| crystal | symmetry | functional | remark | result |
|---|---|---|---|---|
| Ag4Sc | C2/m, #12 | ML-DFT (r2SCAN) | - | ρ(300 K) 11.5 μΩ-cm |
| GaSi3Sm(100) surface | I4mm, #107 | ML-RPBE | - | DFT-RPBE CO adsorption energy -0.45 eV |
| a-SiMgON (24.6 at.% Si, 16.4 at.% Mg, 45.4 at.% O and 13.6 at.% N) | - | ML-r2SCAN with HSE06's shift | a learned potential made the glass; this method failed a lab check | predicted band gap energy by the Tauc method 5.37 eV |
| AlBr8Pa | Imm2, #44 | ML-r2SCAN+rVV10 | - | predicted band-gap energy 2.01 eV |
| C3Mo2Zr2 | C2/m, #12 | ML-DFT (r2SCAN) | - | G 132 GPa |
| CdS(0001) covered by Ti2Ga | - | ML-DFT (r2SCAN) | - | interfacial energy γ -0.58 J/m² |
| Ag2CdSiSe3S | Cm | ML-HSE06, on the structure from r2SCAN+rVV10 | - | ε_∞ (HSE06) 6.30 |
| SrAg2Si2 | I4/mmm | ML-DFT (r2SCAN) | - | ρ(300 K) 10.2 μΩ-cm |
| Cu2Li2RhY8(114) surface | Immm, #71 | ML-DFT (PBEsol) | - | workfunction 3.16 eV |
| AsSi3Ta2 | Cmcm, #63 | ML-DFT (r2SCAN) | - | heat of formation -0.43 eV atom⁻¹ |
| amorphous As7Ge6Te70S17 | - | ML-r2SCAN+rVV10 | a learned potential made the glass | energy of formation ΔE_f 0.07 eV atom⁻¹ |
| C4H11NO4 | Pca21, #29 | ML-GW (G0W0@r2SCAN) | - | predicted band-gap energy 8.74 eV |